At the ML model of a dielectric-dependent hybrid + SOC level, a Na0.5Ag0.5NbO3/PbSnO3 heterostructure on SrTiO3(001) (remark: this method failed a lab check) shows a conduction band lineup (PbSnO3 measured from Na0.5Ag0.5NbO3) of 0.57 eV.
According to an ML model of a dielectric-dependent hybrid + SOC, a β-Al0.75In0.5Ga0.75O3/β-Al1.5Ga0.5O3 heterostructure on β-Ga2O3(001) (remark: this method failed a lab check) has a conduction band lineup (β-Al1.5Ga0.5O3 measured from β-Al0.75In0.5Ga0.75O3) of 1.20 eV.